Compound	Symmetry	Functional	Result
ZrTa3N4	Pm-3m, cubic	ML-r2SCAN	orientation-averaged linear expansion coefficient α(300 K) 8.2 ppm/°C
U3InSi	Pm-3m, cubic	ML-r²SCAN, quasi-harmonic to first order	r2SCAN-calculated average linear thermal expansivity at room temperature 9.8 ppm/°C
InBi8Rh2	I-4m2	ML-r²SCAN, quasi-harmonic to first order	r2SCAN-calculated average linear thermal expansivity at room temperature 13.2 ppm/°C
BeUO4	I-4, tetragonal	ML-r²SCAN+rVV10, quasi-harmonic to first order	r2SCAN-calculated average linear thermal expansivity at room temperature 7.0 ppm/°C
BiTi2O4	P-1, triclinic	ML-r2SCAN	orientation-averaged linear expansion coefficient α(300 K) 8.2 ppm/°C
scandium dodecaboride	I-42m, tetragonal	ML-r2SCAN	orientation-averaged linear expansion coefficient α(300 K) 4.3 ppm/°C
Ti2GeN4	Fd-3m, cubic	ML-r²SCAN, quasi-harmonic to first order	r2SCAN-calculated average linear thermal expansivity at room temperature 7.4 ppm/°C
CoPN2	Pna2_1, orthorhombic	ML-r2SCAN	orientation-averaged linear expansion coefficient α(300 K) 4.1 ppm/°C
NaInS2	R-3m, rhombohedral	ML-r2SCAN	orientation-averaged linear expansion coefficient α(300 K) 20.2 ppm/°C
BaNa3Ca2Ac2O3F9	P-1, triclinic	ML-r²SCAN, quasi-harmonic to first order	r2SCAN-calculated average linear thermal expansivity at room temperature 20.6 ppm/°C
Sc7ZrW4N16	Pm	ML-r²SCAN, quasi-harmonic to first order	r2SCAN-calculated average linear thermal expansivity at room temperature 5.2 ppm/°C
GdPt2	Fd-3m, cubic	ML-r²SCAN, quasi-harmonic to first order	r2SCAN-calculated average linear thermal expansivity at room temperature 9.8 ppm/°C
Nb6Pd7	R-3m, rhombohedral	ML-r2SCAN	orientation-averaged linear expansion coefficient α(300 K) 8.7 ppm/°C
gallium fluoride	Pnma, orthorhombic	ML-r2SCAN	orientation-averaged linear expansion coefficient α(300 K) 19.3 ppm/°C
EuYbSi4N7	P6_3mc, hexagonal	ML-r2SCAN	orientation-averaged linear expansion coefficient α(300 K) 4.6 ppm/°C
φ-Mn3Al10	-	ML-r2SCAN	orientation-averaged linear expansion coefficient α(300 K) 13.6 ppm/°C
Rh2RuIrSe8	P2/m, monoclinic	ML-r²SCAN+rVV10	orientation-averaged linear expansion coefficient α(300 K) 8.7 ppm/°C
CoRuO3	Pnma, orthorhombic	ML-r²SCAN, quasi-harmonic to first order	r2SCAN-calculated average linear thermal expansivity at room temperature 7.5 ppm/°C
MnSi2O6	P4_2/mnm, tetragonal	ML-r²SCAN, quasi-harmonic to first order	r2SCAN-calculated average linear thermal expansivity at room temperature 4.5 ppm/°C
LaW2As5	P-1, triclinic	ML-r2SCAN	orientation-averaged linear expansion coefficient α(300 K) 8.2 ppm/°C
MnFeIr4Rh4W6	P4mm, tetragonal	ML-r²SCAN+rVV10, quasi-harmonic to first order	r2SCAN-calculated average linear thermal expansivity at room temperature 6.4 ppm/°C
MgHgZn2Se4	I-42m, tetragonal	ML-r²SCAN+rVV10	orientation-averaged linear expansion coefficient α(300 K) 6.0 ppm/°C
ZrNbZn6	P4/mmm, tetragonal	ML-r2SCAN	orientation-averaged linear expansion coefficient α(300 K) 12.7 ppm/°C
YSc7Mo2W2	P-6m2	ML-r²SCAN, quasi-harmonic to first order	r2SCAN-calculated average linear thermal expansivity at room temperature 8.3 ppm/°C
Th3Ni11Ru6W6	Pnma, orthorhombic	ML-r²SCAN, quasi-harmonic to first order	r2SCAN-calculated average linear thermal expansivity at room temperature 7.9 ppm/°C
HoCoSi2	Cmcm, orthorhombic	ML-r2SCAN	orientation-averaged linear expansion coefficient α(300 K) 8.9 ppm/°C
Ca14Dy2Br14O11	Ibam, orthorhombic	ML-r2SCAN	orientation-averaged linear expansion coefficient α(300 K) 16.0 ppm/°C
Mg3Hf6O11	P-3m1, trigonal	ML-r²SCAN, quasi-harmonic to first order	r2SCAN-calculated average linear thermal expansivity at room temperature 5.9 ppm/°C
Na6MnV2Cr2F18	P2_1/c, monoclinic	ML-r2SCAN	orientation-averaged linear expansion coefficient α(300 K) 21.9 ppm/°C
Mg6PdO8	Fm-3m, cubic	ML-r²SCAN, quasi-harmonic to first order	r2SCAN-calculated average linear thermal expansivity at room temperature 9.8 ppm/°C
HoMn8Te7Rh7Se	P-1	ML-r²SCAN, quasi-harmonic to first order	r2SCAN-calculated average linear thermal expansivity at room temperature 12.7 ppm/°C
Ce2PaS6	Immm, orthorhombic	ML-r²SCAN, quasi-harmonic to first order	r2SCAN-calculated average linear thermal expansivity at room temperature 11.9 ppm/°C